Estimates for ideal, clean interfaces

At the estimated r2SCAN+rVV10 level, TaIr₃ (100)/CsPbCl₃ (100) (remark: this method failed a lab check: work of separation) shows an interfacial work of separation of 1.66 J m⁻².
At the estimated r2SCAN+rVV10 level, Ir (100)/Li₃NbO₄ (100) (remark: this method failed a lab check: work of separation) shows an interfacial work of separation of 1 J m⁻².
At the estimated r2SCAN+rVV10 level, HoAs (100)/Ba₂SnO₄ (001) (remark: this method failed a lab check: work of separation) shows an interfacial work of separation of 1.29 J m⁻².
According to estimated r2SCAN+rVV10, NdS (100)/Ni₃N (0001) has an interfacial work of separation of 2.58 J m⁻².
At the estimated r2SCAN+rVV10 level, W₂B (101)/TaRu (110) shows an interfacial work of separation of 5.66 J m⁻².
According to estimated r2SCAN+rVV10, CrB (021)/GaP (110) (remark: this method failed a lab check: work of separation) has an interfacial work of separation of 3.27 J m⁻².
According to estimated r2SCAN+rVV10, TiB₂ (0001)/HfIr₃ (110) has an interfacial work of separation of 6.42 J m⁻².
At the estimated r2SCAN+rVV10 level, Y₂BiO₂ (001)/RbN₃ (001) (remark: this method failed a lab check: work of separation) shows an interfacial work of separation of 0.85 J m⁻².
At the estimated r2SCAN+rVV10 level, Cr (100)/YPt₂ (111) shows an interfacial work of separation of 3.5 J m⁻².
According to estimated r2SCAN+rVV10, Er (0001)/Na₂S (111) (remark: this method failed a lab check: work of separation) has an interfacial work of separation of 0.62 J m⁻².
At the estimated r2SCAN+rVV10 level, Ru (0001)/BaBr₂ (100) (remark: this method failed a lab check: work of separation) shows an interfacial work of separation of 0.85 J m⁻².
According to estimated r2SCAN+rVV10, Co₂Al₉ (101)/CoGe₂ (110) has an interfacial work of separation of 3.49 J m⁻².
At the estimated r2SCAN+rVV10 level, AlAs (110)/InGaAs₂ (100) [zincblende (110)] shows an interfacial work of separation of 1.68 J m⁻².
At the estimated r2SCAN+rVV10 level, SrO (100)/YNbO₄ (010) shows an interfacial work of separation of 0.7 J m⁻².
At the estimated r2SCAN+rVV10 level, Y₆WO₁₂ (01-12)/MnF₂ (100) shows an interfacial work of separation of 1.13 J m⁻².
At the estimated r2SCAN+rVV10 level, Pnma SrHfO3(101) on Ibam SiS2(010) shows an interfacial work of separation of 0.42 J m⁻².
At the estimated r2SCAN+rVV10 level, K₃Sb (0001)/Rb₂PtS₂ (011) shows an interfacial work of separation of 0.37 J m⁻².
According to estimated r2SCAN+rVV10, AgIn₅Se₈ (001)/CoO (100) has an interfacial work of separation of 0.77 J m⁻².
At the estimated r2SCAN+rVV10 level, Pm-3m ScPd3(100) on Fm-3m Au(100) shows an interfacial work of separation of 3.97 J m⁻².
At the estimated r2SCAN+rVV10 level, Fm-3m Ac(111) on P4/mbm Ta3B2(111) shows an interfacial work of separation of 3 J m⁻².
According to estimated r2SCAN+rVV10, Mo₂C (010)/AgGaSe₂ (101) (remark: this method failed a lab check: work of separation) has an interfacial work of separation of 2.15 J m⁻².
According to estimated r2SCAN+rVV10, ScAs (100)/PrPt₂ (111) has an interfacial work of separation of 2.13 J m⁻².
At the estimated r2SCAN+rVV10 level, ZrH₂ (101)/CuAl₂ (110) shows an interfacial work of separation of 2.04 J m⁻².
At the estimated r2SCAN+rVV10 level, Zr₅Al₃C (10-10)/Cu₂ZnGeTe₄ (001) (remark: this method failed a lab check: work of separation) shows an interfacial work of separation of 2.3 J m⁻².
At the estimated r2SCAN+rVV10 level, YIr₂ (111)/Ge (111) (remark: this method failed a lab check: work of separation) shows an interfacial work of separation of 2.93 J m⁻².
At the estimated r2SCAN+rVV10 level, KMgF₃ (110) covered by W (110) (remark: this method failed a lab check: a work of adhesion's change between two substrates) shows an interfacial work of separation of 0.73 J m⁻².
According to estimated r2SCAN+rVV10, LaSeF (0001)/Al₄C₃ (0001) has an interfacial work of separation of 0.86 J m⁻².
At the estimated r2SCAN+rVV10 level, Fm-3m ScSe(100) on F-43m NiMnSb(100) shows an interfacial work of separation of 1.85 J m⁻².
According to estimated r2SCAN+rVV10, ScPO₄ (110)/PtF₄ (100) has an interfacial work of separation of 0.78 J m⁻².
At the estimated r2SCAN+rVV10 level, ZrC (110) covered by Ta (110) (remark: this method has passed no lab check, and failed one on pairs that react) shows an interfacial work of separation of 4.87 J m⁻².
At the estimated r2SCAN+rVV10 level, BaS₃ (100)/Mg₃NF₃ (100) shows an interfacial work of separation of 0.44 J m⁻².
According to estimated r2SCAN+rVV10, Ca₄Sb₂O (001)/RuTe₂ (100) has an interfacial work of separation of 0.62 J m⁻².